1. SrSi2Sn2 (C2/m), (001) surface: ML-r2SCAN surface energy 0.52 J/m2
2. (211) FeZrSnS4 surface (No. 74): ML-r2SCAN+rVV10 surface energy 0.52 J/m2
3. (11-21) YCu2Al3 surface (No. 191): ML-r2SCAN surface energy 1.46 J/m2
4. (0001) Zr6WGa2 surface (No. 189): ML-r2SCAN surface energy 1.84 J/m2
5. (015) Sn3Te2S surface (No. 44): ML-r2SCAN surface energy 0.16 J/m2
6. (0001) Sr2Co3 surface (No. 164): ML-r2SCAN+rVV10 surface energy 0.40 J/m2
7. (103) Y2PtC2 surface (No. 139): ML-PBEsol surface energy 1.31 J/m2
8. (001) ZnAuAlS3 surface (No. 8): ML-r2SCAN+rVV10 surface energy 0.53 J/m2
9. (0001) Mn3Co5Ni4Sb3Ir2 surface (No. 147): ML-r2SCAN surface energy 1.23 J/m2
10. (10-1) Mg5Pd2In5 surface (No. 12): ML-PBEsol surface energy 0.77 J/m2
11. (010) HfTaO3N surface (No. 38): ML-r2SCAN surface energy 1.25 J/m2
12. (211) Ni7Pt surface (No. 225): ML-r2SCAN surface energy 2.35 J/m2
13. (114) Mn3Ge surface (No. 139): ML-r2SCAN+rVV10 surface energy 1.76 J/m2
14. Ca6Au2Ga (Fmmm), (102) surface: ML-r2SCAN surface energy 0.61 J/m2
15. SnV11S16 (P2/m), (100) surface: ML-r2SCAN surface energy 0.40 J/m2
16. (100) CsBa3VGe3Te8 surface (No. 14): ML-r2SCAN+rVV10 surface energy 0.37 J/m2